- P63/mmc MnSb(10-11) on R-3 BaSnF6(11-20): ML-r2SCAN+rVV10 with HSE06 band edges (remark: this method failed a lab check) Schottky barrier Φ$_n$ 0.6 eV
- Bi$_2$FeF$_{12}$ in P1, No. 1: ML-r2SCAN+U bulk modulus K 19 GPa
- Pd$_2$Y$_3$Hg$_2$ in Cmcm, No. 63, (010) surface: ML-RPBE RPBE adsorption energy of OOH 2.2 eV
- SrCuTeF in P4/nmm, No. 129: ML-HSE optical permittivity ε$_{opt}$ 5.6
- Ba6MgHf(BO3)6 in R-3: ML-r²SCAN formation energy from the elements -3.1 eV per atom
- YSc on amorphous Al2O3: ML-r²SCAN (remark: a learned potential made the glass) work of adhesion W$_{ad}$ for rigid separation 4.3 J/m2
- ZrW$_4$GeB$_2$ in I4/mcm, No. 140, (001) surface: ML-r²SCAN electron work function 4.4 eV
- Y5PdIn4 in P4/mmm: ML-r²SCAN formation energy from the elements -0.7 eV per atom
- Pd$_7$NbC$_8$ in Fm$\bar{3}$m, No. 225, (100) surface: ML-r²SCAN specific surface energy 0.9 J/m2
- amorphous Ga–Ge–Sb–Te (12 at.% Ga, 27 at.% Ge, 14 at.% Sb and 47 at.% Te): ML-HSE (remark: a learned potential made the glass) estimated E$_g$ excluding tail states 1.3 eV
- Y2NiPdTc4 in Amm2, orthorhombic: ML-r²SCAN shear modulus G 49 GPa
- Fddd TiSi$_2$ (111)/P$\bar{4}$3n Ag$_3$PO$_4$ (110): ML-r2SCAN+rVV10 with HSE06 band edges (remark: this method failed a lab check) Schottky barrier Φ$_n$ 0.3 eV
- DyPS4 in I-4, tetragonal, sulfur on the dysprosium site: ML-r2SCAN with HSE06 band edges (remark: further charges may be stable; 4f levels left out) trap level E$_t$ − E$_v$ (−1/0) 1.2 eV
- ordered Ta$_{0.6875}$Nb$_{0.3125}$ in Pm, No. 6, (10$\bar{3}$) surface: ML-r²SCAN electron work function 4.7 eV
- amorphous Nb$_{0.6}$N$_{0.4}$O$_{2.1}$ deposited on ML WS$_2$: ML-r2SCAN with hybrid band edges (remark: a learned potential made the glass; this method failed a lab check) electron barrier height -0.2 eV
- vanadium ditelluride in Pa$\bar{3}$, No. 205, (210) surface: ML-r²SCAN electron work function 4.9 eV